Machine-learning estimates, not calculations

The As-C pair (As$_\text{Hf}$–C$_\text{i}$) in hafnon (hafnium orthosilicate) was studied in estimated HSE06 (remark: shallow levels aren't counted), where its transition level below conduction band (0/-1) equals 3.22 eV.
Within ML-estimated r2SCAN, interstitial Re diffusion in orthorhombic yttrium trifluoride (triply positive) is found to have a migration barrier of 2.05 eV.
Within ML-predicted HSE06, the As-Mn pair (As$_\text{O}$–Mn$_\text{Hf}$) in ferroelectric orthorhombic hafnium dioxide is found to have a binding energy (positive if they attract) (As_O(+7) + Mn_Hf(0) → As_O–Mn_Hf(+7)) of 1.26 eV.
The Ni-Na pair (Ni$_\text{Si}$–Na$_\text{i}$) in 3C-silicon carbide (space group F-43m) was studied in surrogate HSE06 (remark: shallow levels aren't counted), where its transition level below conduction band (+1/0) equals 1.81 eV.
The C-Ge pair (C$_\text{O}$–Ge$_\text{Ga}$) in monoclinic gallia was studied in ML-predicted HSE06 (remark: shallow levels aren't counted), where its transition level above valence band (+5/+1) equals 1.95 eV.
The Ge-Se pair (Ge$_\text{Si}$–Se$_\text{O}$) in sinoite (disilicon dinitride oxide) was studied in ML-HSE06 (remark: shallow levels aren't counted), where its transition level above valence band (+1/0) equals 0.92 eV.
Within ML-HSE06, a defect pair of a S-on-Mo antisite defect and an interstitial vanadium atom in 2H-molybdenum(IV) sulfide (space group P6$_3$/mmc) is found to have a binding energy (positive if they attract) (between neutral defects) of 2.66 eV.
Within surrogate HSE06, the C-Ge pair (C$_\text{N}$–Ge$_\text{B}$) in cubic boron nitride is found to have a binding energy (positive if they attract) (C_N(0) + Ge_B(+1) → C_N–Ge_B(+1)) of 0.59 eV.
Within ML-estimated HSE06, Sc on In's site next to Y on In's site in bixbyite In2O3 (space group Ia-3) (remark: shallow levels aren't counted) is found to have a transition level above valence band (+1/0) of 0.39 eV.
K on In's site next to Sc on Ga's site in CuAu-I ordered InGaAs2 (space group P-4m2) (an ordered alloy) was studied in ML-predicted HSE06 (remark: shallow levels aren't counted), where its transition level above valence band (-1/-2) equals 0.35 eV.
Within ML-HSE06, the Cr-Mn pair (Cr$_\text{i}$–Mn$_\text{i}$) in diamond cubic silicon (space group Fd-3m) is found to have a binding energy (positive if they attract) (Fermi level at the conduction band's bottom) of 0.93 eV.
The I-Li pair (I$_\text{N}$–Li$_\text{Ga}$) in hexagonal gallium(III) nitride was studied in surrogate HSE06, where its binding energy (positive if they attract) (I_N(+2) + Li_Ga(-1) → I_N–Li_Ga(+1)) equals 2.64 eV.
The Sr-Ta pair (Sr$_\text{Sn}$–Ta$_\text{Sn}$) in tetragonal rutile stannic oxide was studied in ML-HSE06 (remark: shallow levels aren't counted), where its transition level above valence band (+1/0) equals 0.52 eV.
Within ML-predicted HSE06, B on Si's site next to Sb on Si's site in α-quartz SiO2 (space group P3221) (remark: shallow levels aren't counted) is found to have a transition level above valence band (0/-2) of 5.64 eV.
Interstitial Fe diffusion in rhombohedral lithium tantalate (singly positive) was studied in ML-predicted r2SCAN, where its migration barrier equals 1.3 eV.
The P-vacancy pair (P$_\text{Al}$–Va$_\text{Al}$) in wurtzite aluminum nitride was studied in surrogate HSE06, where its binding energy (positive if they attract) (P_Al(0) + v_Al(-3) → P_Al–v_Al(-3)) equals 0.81 eV.
The Mg-Cu pair (Mg$_\text{W}$–Cu$_\text{i}$) in 2H-tungsten diselenide was studied in ML-HSE06 (remark: shallow levels aren't counted), where its transition level above valence band (+1/0) equals 0.04 eV.
The Ga-In pair (Ga$_\text{Hf}$–In$_\text{Hf}$) in HZO (space group Pc) (ordered arrangement of the alloy atoms) was studied in surrogate HSE06, where its binding energy (positive if they attract) (Ga_Hf(0) + In_Hf(0) → Ga_Hf–In_Hf(0)) equals 0.84 eV.
Ca on Si's site next to P on N's site in beta-Si3N4 (space group P63/m) was studied in ML-HSE06 (remark: shallow levels aren't counted), where its transition level above valence band (+2/0) equals 1.54 eV.
Within ML-HSE06, As on Ge's site next to interstitial K in diamond-cubic Ge (space group Fd-3m) is found to have a binding energy (positive if they attract) (between neutral defects) of 0.11 eV.
Within ML-predicted HSE06, the Br-N pair (Br$_\text{O}$–N$_\text{i}$) in hexagonal lanthanum(III) oxide (space group P-3m1) is found to have a binding energy (positive if they attract) (Br_O(+1) + N_i(+4) → Br_O–N_i(+5)) of -0.1 eV.
The Ta-N pair (Ta$_\text{Zr}$–N$_\text{i}$) in baddeleyite (zirconium oxide) was studied in ML-estimated HSE06, where its binding energy (positive if they attract) (Ta_Zr(+1) + N_i(+3) + h⁺ → Ta_Zr–N_i(+5)) equals -0.2 eV.
Interstitial Ta diffusion in zinc-blende gallium(III) arsenide (net charge +4) was studied in estimated r2SCAN, where its migration barrier equals 1.95 eV.
The Mo-vacancy pair (Mo$_\text{Zn}$–Va$_\text{Zn}$) in B4 zinc(II) oxide was studied in ML-estimated HSE06, where its binding energy (positive if they attract) (Fermi level at the conduction band's bottom) equals 1.51 eV.
Se on S's site next to interstitial Cr in 2H-WS2 (space group P63/mmc) was studied in estimated HSE06 (remark: shallow levels aren't counted), where its transition level above valence band (+1/0) equals 1.26 eV.
The B-Ga pair (B$_\text{Be}$–Ga$_\text{Be}$) in wurtzite beryllia was studied in ML-predicted HSE06 (remark: shallow levels aren't counted), where its transition level above valence band (0/-2) equals 7.67 eV.
Within ML-r2SCAN, the Be–vacancy pair moving on the B sublattice in zinc-blende boron arsenide (doubly positive) is found to have a migration barrier of 3.07 eV.
Within surrogate HSE06, the Ta-W pair (Ta$_\text{Zn}$–W$_\text{Zn}$) in cubic zinc(II) sulfide is found to have a binding energy (positive if they attract) (Ta_Zn(+1) + W_Zn(+2) → Ta_Zn–W_Zn(+3)) of -0.73 eV.
The Al-Ca pair (Al$_\text{Zn}$–Ca$_\text{In}$) in IGZO (space group P2/m) (ordered arrangement of the alloy atoms) was studied in ML-predicted HSE06, where its binding energy (positive if they attract) (Al_Zn(+1) + Ca_In(0) → Al_Zn–Ca_In(+1)) equals 0.07 eV.
Within surrogate HSE06, the Na-Y pair (Na$_\text{Cu}$–Y$_\text{Cu}$) in cuprite dicopper oxide is found to have a binding energy (positive if they attract) (Fermi level at mid-gap) of 0.23 eV.
Within estimated r2SCAN, interstitial Lu diffusion in rhombohedral yttrium oxyfluoride (triply positive) is found to have a migration barrier of 2.34 eV.
Within ML-estimated HSE06, the Sr–vacancy pair moving on the Ca sublattice in fluorite-type calcium fluoride (doubly negative) is found to have a migration barrier of 2.09 eV.